Surrogate-model predictions

crystal, functional, remark, work of separation per unit area [J/m^2]
Zr3Te(100)/Ga2AsP(001) [zincblende (100)] interface, ML-r2SCAN+rVV10, this method failed a lab check: work of separation, 2.57